Estimated by a model fitted to DFT

{"compound": "TiSi2 (010) (C54 type)–Mg (0001) interface", "method": "ML-r2SCAN+rVV10", "remark": "this method has passed no lab check, and failed one on pairs that react", "ideal work of separation [J m⁻²]": 1.7}
{"compound": "CdCl2 (0001) on a ZnSe (111)A substrate", "method": "ML-r2SCAN+rVV10", "ideal work of separation [J m⁻²]": 0.3}
{"compound": "Ti3O (10-10) on a BAs (110) substrate", "method": "ML-r2SCAN+rVV10", "remark": "this method failed a lab check: work of separation", "ideal work of separation [J m⁻²]": 2.7}
{"compound": "ZrH2 (101) on a LaOCl (001) substrate", "method": "ML-r2SCAN+rVV10", "remark": "this method failed a lab check: work of separation", "ideal work of separation [J m⁻²]": 0.4}
{"compound": "TiPtSn (110) on a NaBr (100) substrate", "method": "ML-r2SCAN+rVV10", "ideal work of separation [J m⁻²]": 0.5}
{"compound": "andalusite-structured Al2SiO5 (101)–Cu (111) interface", "method": "ML-r2SCAN+rVV10", "remark": "this method failed a lab check: a work of adhesion's change between two substrates", "ideal work of separation [J m⁻²]": 0.9}
{"compound": "Ti3AlN (110) on a Cr2AlC (10-10) substrate", "method": "ML-r2SCAN+rVV10", "ideal work of separation [J m⁻²]": 3.5}
{"compound": "ScPt (110) on an Er (0001) substrate", "method": "ML-r2SCAN+rVV10", "ideal work of separation [J m⁻²]": 2.8}
{"compound": "Fm-3m Rh(111) on P-62m Pd2Ge(10-10)", "method": "ML-r2SCAN+rVV10", "ideal work of separation [J m⁻²]": 3.6}
{"compound": "Li(110) on KBr(110) (rock salt structure)", "method": "ML-r2SCAN+rVV10", "remark": "this method failed a lab check: a work of adhesion's change between two substrates", "ideal work of separation [J m⁻²]": 0.4}
{"compound": "TaB2 (10-11) on a TiSi2 (021) (Cmcm) substrate", "method": "ML-r2SCAN+rVV10", "ideal work of separation [J m⁻²]": 2.4}
{"compound": "SrMnO3 (100) on a TlAlF4 (001) substrate", "method": "ML-r2SCAN+rVV10", "ideal work of separation [J m⁻²]": 0.8}
{"compound": "MnP-structured PdSi (011)–CuPd (110) interface", "method": "ML-r2SCAN+rVV10", "remark": "this method has passed no lab check, and failed one on pairs that react", "ideal work of separation [J m⁻²]": 3.2}
{"compound": "Fd-3m SrPd2(111) on Fm-3m NdS(100)", "method": "ML-r2SCAN+rVV10", "ideal work of separation [J m⁻²]": 1.3}
{"compound": "Ba3SnO (110) on a SiGe (110) substrate", "method": "ML-r2SCAN+rVV10", "remark": "this method failed a lab check: work of separation", "ideal work of separation [J m⁻²]": 1.5}
{"compound": "YRh2 (111) on a ThCu2P2 (0001) substrate", "method": "ML-r2SCAN+rVV10", "remark": "this method failed a lab check: work of separation", "ideal work of separation [J m⁻²]": 2.3}
{"compound": "TiAl3 (112) on a Sr2Ge (001) substrate", "method": "ML-r2SCAN+rVV10", "remark": "this method failed a lab check: work of separation", "ideal work of separation [J m⁻²]": 1.3}
{"compound": "TiSi2 (001) (C49 type)–Ce (111) interface", "method": "ML-r2SCAN+rVV10", "remark": "this method has passed no lab check, and failed one on pairs that react", "ideal work of separation [J m⁻²]": 2.7}
{"compound": "Ti (0001) on a CeO2 (111) substrate", "method": "ML-r2SCAN+rVV10", "remark": "this method failed a lab check: work of separation", "ideal work of separation [J m⁻²]": 3.8}
{"compound": "Nb3Sn (100) on a Dy2O2Te (102) substrate", "method": "ML-r2SCAN+rVV10", "remark": "this method failed a lab check: work of separation", "ideal work of separation [J m⁻²]": 1.7}
{"compound": "BaO-ended cubic perovskite-structured BaTiO3 (001)–Ca (001) interface", "method": "ML-r2SCAN+rVV10", "remark": "this method failed a lab check: a work of adhesion's change between two substrates", "ideal work of separation [J m⁻²]": 0.6}
{"compound": "P63/mcm Ti5Si3(10-10) on Pnma ScAlO3(001)", "method": "ML-r2SCAN+rVV10", "remark": "this method failed a lab check: work of separation", "ideal work of separation [J m⁻²]": 2.8}
{"compound": "Na(110) on NaCl(001) (rock salt structure)", "method": "ML-r2SCAN+rVV10", "remark": "this method failed a lab check: a work of adhesion's change between two substrates", "ideal work of separation [J m⁻²]": 0.2}
{"compound": "I4/mmm Mn2Au(103) on P4/mmm PdHg(101)", "method": "ML-r2SCAN+rVV10", "ideal work of separation [J m⁻²]": 2.3}